Zr2Ti4Ga3N3 in C2/c by ML-DFT-r2SCAN => figure of merit ρλ along the optimal transport axis 20 ×10⁻¹⁶ Ω m²
SrCu2As in Pnma by ML-DFT-r2SCAN => figure of merit ρλ along the optimal transport axis 17 ×10⁻¹⁶ Ω m²